Surrogate-model predictions

At the estimated r2SCAN+rVV10 level, the V(110)/TaN-terminated TaN(0001) (ε-TaN type) interface (remark: this method has passed no lab check, and failed one on pairs that react) shows a work of separation (WoS) of 4.77 J/m².
According to estimated r2SCAN+rVV10, the Ir(111)/calcium hexaboride-type LaB6(111) interface (remark: this method has passed no lab check, and failed one on pairs that react) has a work of separation (WoS) of 3.33 J/m².
According to estimated r2SCAN+rVV10, body-centered cubic W(110)/MoSi2-type OsAl2(001) (remark: this method failed a lab check: work of separation) has a work of interfacial separation of 4.1 J/m².
According to estimated r2SCAN+rVV10, A15 Nb3Au(100)/cubic Ba3SnO(110) has a work of interfacial separation of 1.53 J/m².
According to estimated r2SCAN+rVV10, B2 NdCd(100)/orthorhombic CaH2(011) (remark: this method failed a lab check: work of separation) has a work of interfacial separation of 1.27 J/m².
At the estimated r2SCAN+rVV10 level, Pm-3m Ni3Ge(111) on P-3c1 Mg4Ta2O9(0001) (remark: this method failed a lab check: work of separation) shows a work of interfacial separation of 0.85 J/m².
At the estimated r2SCAN+rVV10 level, R-3m MgAl2Se4(0001) on R-3m NaHoS2(0001) shows a work of interfacial separation of 0.21 J/m².
At the estimated r2SCAN+rVV10 level, delafossite PtCoO2(0001)/hexagonal NbSe2(0001) shows a work of interfacial separation of 3.01 J/m².
According to estimated r2SCAN+rVV10, cubic GaAs(110)/hexagonal K3P(10-10) has a work of interfacial separation of 0.49 J/m².
According to estimated r2SCAN+rVV10, B2 LiTl(100)/tetragonal CdZnTe2(100) [zincblende (110)] (remark: this method failed a lab check: work of separation) has a work of interfacial separation of 0.86 J/m².
According to estimated r2SCAN+rVV10, cubic PbS(111)/α-GaGeTe(0001) has a work of interfacial separation of 0.27 J/m².
According to estimated r2SCAN+rVV10, Pm-3m YZn(100) on F-43m LiAlGe(110) (remark: this method failed a lab check: work of separation) has a work of interfacial separation of 2.18 J/m².
At the estimated r2SCAN+rVV10 level, orthorhombic BaPdS2(010)/tetragonal BaMoO4(101) shows a work of interfacial separation of 0.91 J/m².
According to estimated r2SCAN+rVV10, orthorhombic YGe(001)/rhombohedral Sb2Te3(0001) (remark: this method failed a lab check: work of separation) has a work of interfacial separation of 0.87 J/m².
At the estimated r2SCAN+rVV10 level, P63/mmc Ti3Al(0001) on Fm-3m VN(100) shows a work of interfacial separation of 3.49 J/m².
At the estimated r2SCAN+rVV10 level, rhombohedral Bi2Te3(0001)/orthorhombic LiC(112) shows a work of interfacial separation of 0.33 J/m².
At the estimated r2SCAN+rVV10 level, monoclinic Ba2ZnO3(001)/rhombohedral CuGaO2(01-12) shows a work of interfacial separation of 1.23 J/m².
According to estimated r2SCAN+rVV10, hexagonal Co(10-10)/tetragonal Ti4O5(100) has a work of interfacial separation of 3.51 J/m².
At the estimated r2SCAN+rVV10 level, chalcopyrite AgInTe2(001)/B1 CdO(100) shows a work of interfacial separation of 0.35 J/m².
According to estimated r2SCAN+rVV10, Pm-3m ThRh3(111) on Fm-3m Ba2MgWO6(111) (remark: this method failed a lab check: work of separation) has a work of interfacial separation of 2.15 J/m².
According to estimated r2SCAN+rVV10, CsCl-type ErMg(100)/monoclinic Ga2Se3(010) (remark: this method failed a lab check: work of separation) has a work of interfacial separation of 2.54 J/m².
According to estimated r2SCAN+rVV10, FeSi-type PdGa(110)/pyrite-type PdAs2(110) has a work of interfacial separation of 2.08 J/m².
According to estimated r2SCAN+rVV10, MgCu2-type ScNi2(111)/rhombohedral RbNdO2(0001) (remark: this method failed a lab check: work of separation) has a work of interfacial separation of 0.6 J/m².
At the estimated r2SCAN+rVV10 level, D03 LaMg3(110)/monoclinic SrNb2O6(010) (remark: this method failed a lab check: work of separation) shows a work of interfacial separation of 1.5 J/m².